{"compound": "Cs2La3Er2ScS10", "space_group": "Cmcm", "system": "La_i defect, in the growth that favours it most", "method": "ML-r²SCAN with HSE06 band edges", "remark": "further charges may be stable", "formation energy with Fermi level in mid gap [eV]": -0.22}
{"compound": "Bi2WO6", "space_group": "C2/m", "system": "F on O's site, in the growth that favours it most", "method": "ML-r²SCAN with HSE06 band edges", "remark": "further charges may be stable", "formation energy with Fermi level in mid gap [eV]": -0.69}
{"compound": "Hf2ON2", "space_group": "I4/mmm", "system": "Be on N's site, in the growth that favours it most", "method": "ML-r²SCAN with HSE06 band edges", "remark": "further charges may be stable", "formation energy with Fermi level in mid gap [eV]": 2.88}
{"compound": "Rb5LiBi2", "space_group": "P63/mmc", "system": "Bi on Li's site, in the growth that favours it most", "method": "ML-r²SCAN+rVV10 with HSE06 band edges", "remark": "further charges may be stable", "formation energy with Fermi level in mid gap [eV]": 0.86}
{"compound": "BaZnOSe", "space_group": "R3m", "system": "N on O's site, in the growth that favours it most", "method": "ML-r²SCAN with HSE06 band edges", "remark": "further charges may be stable", "formation energy with Fermi level in mid gap [eV]": 2.85}
{"compound": "magnesium carbonate", "space_group": "R-3c", "system": "Ir_Mg defect, in the growth that favours it most", "method": "ML-r²SCAN with HSE06 band edges", "remark": "further charges may be stable", "formation energy with Fermi level in mid gap [eV]": 1.55}
{"compound": "Zn3TeSe2", "space_group": "Cc", "system": "Se_Zn defect, in the growth that favours it most", "method": "ML-r²SCAN+rVV10 with HSE06 band edges", "remark": "further charges may be stable", "formation energy with Fermi level in mid gap [eV]": 2.68}
{"compound": "Al4SiAs2Te", "space_group": "I-4", "system": "V_Te defect, in the growth that favours it most", "method": "ML-r²SCAN with HSE06 band edges", "remark": "further charges may be stable", "formation energy with Fermi level in mid gap [eV]": 2.68}
{"compound": "As2Te3", "space_group": "C2/m", "system": "interstitial O", "method": "an ML model of the study of a defect (r²SCAN+rVV10, against HSE06's band edges)", "remark": "further charges may be stable", "defect's formation energy in mid-gap, under the growth that favours it [eV]": 1.13}
{"compound": "Sc2SeS2", "space_group": "Immm", "system": "Mg on Sc's site, in the growth that favours it most", "method": "ML-r²SCAN with HSE06 band edges", "remark": "further charges may be stable", "formation energy with Fermi level in mid gap [eV]": 0.45}
{"compound": "BiB2O4F", "space_group": "P32", "system": "Bi vacancy, in the growth that favours it most", "method": "ML-r²SCAN with HSE06 band edges", "remark": "further charges may be stable", "formation energy with Fermi level in mid gap [eV]": 1.64}
{"compound": "ordered Mg0.5Cd0.5Te0.5S0.5", "space_group": "C2/c", "system": "V_Te defect, in the growth that favours it most", "method": "ML-r²SCAN+rVV10 with HSE06 band edges", "remark": "further charges may be stable", "formation energy with Fermi level in mid gap [eV]": 1.79}
{"compound": "silica", "space_group": "P4_32_12", "system": "As_Si defect", "method": "an ML model of the study of a defect (r²SCAN, against HSE06's band edges)", "remark": "further charges may be stable", "defect's formation energy in mid-gap, under the growth that favours it [eV]": 1.74}
{"compound": "CaPdP2O7", "space_group": "Imma", "system": "S on O's site, in the growth that favours it most", "method": "ML-r²SCAN with HSE06 band edges", "remark": "further charges may be stable", "formation energy with Fermi level in mid gap [eV]": 3.42}
{"compound": "strontium phosphate", "space_group": "R-3m", "system": "Mn_Sr defect, in the growth that favours it most", "method": "ML-r²SCAN with HSE06 band edges", "remark": "further charges may be stable", "formation energy with Fermi level in mid gap [eV]": 0.90}
{"compound": "CoAs3", "space_group": "Im-3", "system": "Sn on As's site, in the growth that favours it most", "method": "ML-r²SCAN with HSE06 band edges", "remark": "further charges may be stable", "formation energy with Fermi level in mid gap [eV]": 0.01}
{"compound": "Cu3PSe2S2", "space_group": "Pc", "system": "interstitial Cl", "method": "an ML model of the study of a defect (r²SCAN, against HSE06's band edges)", "remark": "further charges may be stable", "defect's formation energy in mid-gap, under the growth that favours it [eV]": 2.74}
{"compound": "AcB3O6", "space_group": "C2/c", "system": "interstitial O, in the growth that favours it most", "method": "ML-r²SCAN with HSE06 band edges", "remark": "further charges may be stable", "formation energy with Fermi level in mid gap [eV]": 0.26}
{"compound": "BeSnAs2", "space_group": "I-42d", "system": "interstitial Sn, in the growth that favours it most", "method": "ML-r²SCAN with HSE06 band edges", "remark": "further charges may be stable", "formation energy with Fermi level in mid gap [eV]": 4.31}
{"compound": "gallium telluride", "space_group": "P6_3/mmc", "system": "F_Te defect, in the growth that favours it most", "method": "ML-r²SCAN+rVV10 with HSE06 band edges", "remark": "further charges may be stable", "formation energy with Fermi level in mid gap [eV]": 1.60}
{"compound": "HgMgS2", "space_group": "Pmn21", "system": "S on Mg's site, in the growth that favours it most", "method": "ML-r²SCAN+rVV10 with HSE06 band edges", "remark": "further charges may be stable", "formation energy with Fermi level in mid gap [eV]": 1.73}
{"compound": "ordered LiSn0.5Si0.5S2", "space_group": "Cm", "system": "S_i defect, in the growth that favours it most", "method": "ML-r²SCAN with HSE06 band edges", "remark": "further charges may be stable", "formation energy with Fermi level in mid gap [eV]": 1.45}
{"compound": "MgVSi2O6", "space_group": "P2_1/c", "system": "Ge_Si defect, in the growth that favours it most", "method": "ML-r²SCAN with HSE06 band edges", "remark": "further charges may be stable", "formation energy with Fermi level in mid gap [eV]": 0.58}
{"compound": "magnesium telluride", "space_group": "P6_3mc", "system": "Sb_Te defect, in the growth that favours it most", "method": "ML-r²SCAN+rVV10 with HSE06 band edges", "remark": "further charges may be stable", "formation energy with Fermi level in mid gap [eV]": 0.80}
{"compound": "Ag4P2S7", "space_group": "C2/c", "system": "H_i defect, in the growth that favours it most", "method": "ML-r²SCAN with HSE06 band edges", "remark": "further charges may be stable", "formation energy with Fermi level in mid gap [eV]": 1.54}
{"compound": "MgIn2GeN4", "space_group": "I-42m", "system": "Mn on Ge's site", "method": "an ML model of the study of a defect (r²SCAN, against HSE06's band edges)", "remark": "further charges may be stable", "defect's formation energy in mid-gap, under the growth that favours it [eV]": 0.56}
{"compound": "Bi6ZnO7(PO4)2", "space_group": "C2", "system": "Er on Bi's site, in the growth that favours it most", "method": "ML-r²SCAN with HSE06 band edges", "remark": "further charges may be stable", "formation energy with Fermi level in mid gap [eV]": 0.60}
{"compound": "KTi2SbO6", "space_group": "P-3", "system": "Ti_i defect, in the growth that favours it most", "method": "ML-r²SCAN with HSE06 band edges", "remark": "further charges may be stable", "formation energy with Fermi level in mid gap [eV]": 3.95}
{"compound": "NaMgVO4", "space_group": "Cmcm", "system": "Vac_Mg defect, in the growth that favours it most", "method": "ML-r²SCAN with HSE06 band edges", "remark": "further charges may be stable", "formation energy with Fermi level in mid gap [eV]": 1.90}
{"compound": "Sr2Sn", "space_group": "Pnma", "system": "Sb_Sn defect, in the growth that favours it most", "method": "ML-r²SCAN with HSE06 band edges", "remark": "further charges may be stable", "formation energy with Fermi level in mid gap [eV]": -0.10}
{"compound": "ThGeTe4", "space_group": "Cmc2_1", "system": "Cu_i defect", "method": "an ML model of the study of a defect (r²SCAN, against HSE06's band edges)", "remark": "further charges may be stable", "defect's formation energy in mid-gap, under the growth that favours it [eV]": 0.60}
{"compound": "lutetium pyrosilicate", "space_group": "C2/m", "system": "N_O defect, in the growth that favours it most", "method": "ML-r²SCAN with HSE06 band edges", "remark": "further charges may be stable", "formation energy with Fermi level in mid gap [eV]": 1.76}